Estimates for ideal, clean interfaces

| Crystal | Theory | Remark | Result |
|---|---|---|---|
| SrNbO3 (100) grown on Nb3B4 (001) | surrogate r²SCAN+rVV10 | - | ideal work of separation (W_sep) 2.94 J/m2 |
| TiRu (111) grown on Rh (111) | surrogate r²SCAN+rVV10 | - | ideal work of separation (W_sep) 4.72 J/m2 |
| TiRu (111) grown on Cu (110) | surrogate r²SCAN+rVV10 | - | ideal work of separation (W_sep) 3.92 J/m2 |
| Mg2Sn (110) grown on Li2S (110) | surrogate r²SCAN+rVV10 | - | ideal work of separation (W_sep) 0.47 J/m2 |
| YPd3 (111) grown on TiSi2 (010) (Fddd) | surrogate r²SCAN+rVV10 | - | ideal work of separation (W_sep) 3.09 J/m2 |
| MnIr (110) grown on W5Si3 (100) | surrogate r²SCAN+rVV10 | - | ideal work of separation (W_sep) 3.48 J/m2 |
| Ti5Al2C3 (0001) grown on TaC (100) | surrogate r²SCAN+rVV10 | - | ideal work of separation (W_sep) 3.77 J/m2 |
| PrOCl (001) grown on BeO (11-20) | surrogate r²SCAN+rVV10 | - | ideal work of separation (W_sep) 0.31 J/m2 |
| cubic TaN (100) grown on Sr4As2O (001) | surrogate r²SCAN+rVV10 | this method failed a lab check: work of separation | ideal work of separation (W_sep) 0.88 J/m2 |
| CuAu (101)/TaN-ended Ta2N (−12−11) (ε-Fe2N type) | surrogate r²SCAN+rVV10 | this method has passed no lab check, and failed one on pairs that react | separation work 3.12 J/m2 |
| Hf (0001)/Al-ended Ta2AlC (0001) (211 MAX type) | surrogate r²SCAN+rVV10 | this method has passed no lab check, and failed one on pairs that react | separation work 3.78 J/m2 |
| K (110)/ZrC (110) (rock salt type) | surrogate r²SCAN+rVV10 | this method has passed no lab check, and failed one on pairs that react | separation work 0.97 J/m2 |
| hexagonal La (0001) grown on ZrNi3 (10-11) | surrogate r²SCAN+rVV10 | - | ideal work of separation (W_sep) 3.67 J/m2 |
| β-Co (100) grown on ZrRu (100) | surrogate r²SCAN+rVV10 | - | ideal work of separation (W_sep) 4.26 J/m2 |
| Co2AlSi2 (0001) grown on tetragonal MoO2 (100) | surrogate r²SCAN+rVV10 | - | ideal work of separation (W_sep) 1.53 J/m2 |
| BaSnF6 (01-12) grown on trigonal GeO2 (10-11) | surrogate r²SCAN+rVV10 | - | ideal work of separation (W_sep) 1.09 J/m2 |